Estimates for ideal, clean interfaces

We ran surrogate r2SCAN+rVV10 on RuAl(100)/SrHCl(001) (remark: this method failed a lab check: work of separation) and found that its work of separation is 1.06 J m⁻². We ran surrogate r2SCAN+rVV10 on CuBr(110)/NaBr(100) and found that its work of separation is 0.16 J m⁻². We ran surrogate r2SCAN+rVV10 on RuB2(001)/V2B3(010) and found that its work of separation is 5.15 J m⁻². When Cr(100)/KErS2(0001) is calculated with surrogate r2SCAN+rVV10 (remark: this method failed a lab check: work of separation), the work of separation is 0.27 J m⁻². When RuO2(110)/CsCl(110) is calculated with surrogate r2SCAN+rVV10 (remark: this method failed a lab check: work of separation), the work of separation is 0.68 J m⁻². When Pm-3m YbIn(111) on P-3m1 MgO2H2(0001) is calculated with surrogate r2SCAN+rVV10 (remark: this method failed a lab check: work of separation), the work of separation is 0.97 J m⁻². We ran surrogate r2SCAN+rVV10 on Zr(10-10)/V3B4(001) and found that its work of separation is 4.61 J m⁻². When P4/mmm FePt(101) on P4/mcc NbTe4(110) is calculated with surrogate r2SCAN+rVV10, the work of separation is 1.4 J m⁻². We ran surrogate r2SCAN+rVV10 on MgTiO3(01-12)/triclinic HfZrO4(001) [baddeleyite (001)] and found that its work of separation is 2.72 J m⁻². We ran surrogate r2SCAN+rVV10 on tetragonal MoO2(100)/PdTe(0001) and found that its work of separation is 0.98 J m⁻². We ran surrogate r2SCAN+rVV10 on P4/mmm MnIr(101) on R-3m KLaTe2(0001) (remark: this method failed a lab check: work of separation) and found that its work of separation is 0.44 J m⁻². We ran surrogate r2SCAN+rVV10 on Ti(0001)/HfMo2(100) and found that its work of separation is 5.06 J m⁻². When KBr(100)/TiO2(100) [P4_2/mnm] is calculated with surrogate r2SCAN+rVV10, the work of separation is 0.35 J m⁻². When YP(100)/PtGe2(010) is calculated with surrogate r2SCAN+rVV10, the work of separation is 1.34 J m⁻². When TaSb2(20-1)/SiO2(110) [I-42d] is calculated with surrogate r2SCAN+rVV10 (remark: this method failed a lab check: work of separation), the work of separation is 0.99 J m⁻². We ran surrogate r2SCAN+rVV10 on GaAs(111)A/ZrSe2(0001) and found that its work of separation is 0.53 J m⁻².